Compound & Space group & System & Method & Remark & Result \\
\hline
Ag$_3$Ir$_3$S$_8$ (0001) & R$\bar{3}$m, rhombohedral & - & an ML model of the study of adsorption in HSE06 (starting from r2SCAN's structures) & - & ΔE$_{ads}$(OH) at the HSE06 level 0.6 eV \\
a-Al$_{0.47}$Si$_{0.36}$Hf$_{0.17}$O$_{1.765}$ & - & - & ML-r2SCAN+rVV10 & a learned potential made the glass & elastic modulus (E) 109 GPa \\
RhAuBi$_2$ & P$\bar{3}$m1, trigonal & - & ML-r²SCAN & - & enthalpy of formation -0.1 eV atom⁻¹ \\
amorphous W36Se31Te33 & - & - & ML-r2SCAN with HSE06's shift & a learned potential made the glass; this method failed a lab check & estimated optical gap E$_{opt}$ from Tauc extrapolation 1.5 eV \\
TaS$_2$ (0001)/BaSrTi$_2$O$_6$ (110) [perovskite (100)] interface & - & - & ML-r2SCAN+rVV10 with HSE06 band edges & this method failed a lab check & n-type SBH 2.4 eV \\
BaCd$_2$PtO$_5$ & P$\bar{4}$b2, tetragonal & - & ML-PBEsol+U & - & static dielectric constant 17 \\
a-AlHfSrO$_x$N$_y$ (Al:Hf:Sr = 49:40:11, O:N = 54:46) & - & - & ML-r2SCAN+rVV10 & a learned potential made the glass & elastic modulus (E) 145 GPa \\
Y$_2$MnGaC & P4/mmm, tetragonal & - & ML-HSE & - & estimated E$_g$ 0.0 eV \\
Ba$_2$Hg$_2$P$_3$ & C2/m, monoclinic & - & ML-r2SCAN+rVV10 & - & shear modulus G 28 GPa \\
C$_{14}$H$_{17}$NO$_2$S$_3$ (10$\bar{4}$) & P$\bar{1}$, triclinic & - & ML-r²SCAN & - & E$_{vac}$ − E$_{VBM}$ 5.0 eV \\
ZrC (001)–Al (111) interface & - & - & ML-r2SCAN+rVV10 & this method failed a lab check & interfacial work of separation 2.1 J m-2 \\
B$_{10}$H$_{10}$O$_4$ & P$\bar{1}$, triclinic & - & ML-HSE & - & estimated E$_g$ 5.6 eV \\
interface between Ho and AlN (000$\bar{1}$) & - & - & ML-r2SCAN with HSE06 band edges & this method failed a lab check; 4f levels left out & n-type SBH 2.0 eV \\
InCs$_2$BTe$_5$(100) & #1 & - & ML-r²SCAN & - & specific surface energy 0.1 J m-2 \\
P4132 Mo3Al2C(110) on P3221 SiO2(10-10) & - & - & ML-r2SCAN+rVV10 & this method failed a lab check & interfacial work of separation 3.0 J m-2 \\
In$_{12}$Ag$_4$AsP$_7$Se$_8$ & P$\bar{4}$m2, tetragonal & - & ML-r2SCAN+rVV10 & without LO-TO splitting & highest phonon wavenumber at q = 0 (without LO–TO splitting) 332 cm⁻¹ \\
AlGaSn$_2$ (103) & P4/nmm, tetragonal & - & ML-r2SCAN+rVV10 & - & specific surface energy 0.6 J m-2 \\
Cmcm TaB(010) on Pnma CaSc2O4(100), fit 3 & - & - & ML-r2SCAN+rVV10 with HSE06 band edges & this method failed a lab check & n-type SBH 1.3 eV \\
RhCuZnSnNb$_4$ & I$\bar{4}$, tetragonal & temperature: 300 & ML-r²SCAN & - & κ$_L$ (avg., isotopically pure, 300 K, r2SCAN-BTE) 7 W/(m·K) \\
rock salt KH & - & interstitial Te atom & ML-DD-RSH-CAM & further charges may be stable & transition level ε(0/1+) measured from the VBM 2.5 eV \\
Y$_4$SiN$_2$ & Cmcm, orthorhombic & neutral N vacancy defect, μ_N at the N-rich limit & ML-r²SCAN & - & defect formation enthalpy ΔH$_f$ 4.2 eV \\
ScCo (010) & Cmcm, orthorhombic & - & ML-RPBE & - & RPBE adsorption energy of C 1.6 eV \\
BaPdS$_2$ (110)/Sb$_2$TeSe$_2$ (0001) interface & - & - & ML-r2SCAN+rVV10 with HSE06 band edges & - & VBO (BaPdS$_2$ relative to Sb$_2$TeSe$_2$) 0.2 eV \\
Cu solute in Rh at 650 K & - & - & ML-r²SCAN & - & ΔG$_{seg}$ at grain boundaries -0.2 eV \\